Machine-learning estimates, not calculations

ML-r2SCAN+rVV10 predicts that a BiInO$_3$ (010)/ZrOS (110) stack has an interfacial work of separation of 1.76 J/m^2.